Approximate values from a learned model (not first-principles results).

Fe2Zr2Ge2C in C2/m by ML-r2SCAN → plasma frequency 2.29 eV
Ti5NbSe11 in P-31c by ML-r2SCAN, from the Fermi surface → mean plasma frequency 2.03 eV
RhFe2MgHf2 in C2/m by ML-r2SCAN → plasma frequency 2.59 eV
SnNiBa in C2/m by ML-r2SCAN → plasma frequency 2.60 eV
BiCoZr3 in R3m by ML-r2SCAN+rVV10 → plasma frequency 2.31 eV
Sn4In3Sr2 in C2/m by ML-r2SCAN → plasma frequency 4.01 eV
FeLa5Te4 in I4/m by ML-r2SCAN+rVV10 → plasma frequency 1.51 eV
PdNdSb2 in P4/nmm by ML-r2SCAN → plasma frequency 4.04 eV
LaMg3In2 in Immm by ML-r2SCAN → plasma frequency 2.61 eV
BiIrZnSb in R3m by ML-r2SCAN+rVV10 → plasma frequency 5.02 eV
Pb3Hf6C4 in P63/mmc by ML-r2SCAN → plasma energy in r2SCAN 4.24 eV
Ga3Cu2PbO12 in P21/m by ML-r2SCAN+U → plasma frequency 1.09 eV
Pd7Ir6SnHfCa5 in Cmmm by ML-r2SCAN → plasma frequency 3.52 eV
GaAlRh6 in P4/mmm by ML-r2SCAN → plasma frequency 5.09 eV
La4ScMg3 in P4/mmm by ML-r2SCAN → plasma frequency 2.50 eV
Rh6Pd5V in Immm by ML-r2SCAN → plasma frequency 4.64 eV
Ti4Mg3Ru in Pmmm by ML-r2SCAN → plasma frequency 2.27 eV
Ni2ScLaAs2 in P-3m1 by ML-r2SCAN → plasma frequency 2.64 eV
In4CoSm in Cmcm by ML-r2SCAN → plasma frequency 3.43 eV
V8Ru4Pd3 in I4/mmm by ML-r2SCAN → plasma frequency 3.01 eV
Ni2Zr27Sb4S3 in C2 by ML-r2SCAN → plasma frequency 1.63 eV
AlZn11Sr in C2/m by ML-r2SCAN → plasma frequency 5.70 eV
Y6IrS5 in C2/m by ML-r2SCAN+rVV10 → plasma frequency 2.16 eV
AuGe2Se2 in C2/m by ML-r2SCAN+rVV10 → plasma frequency 2.80 eV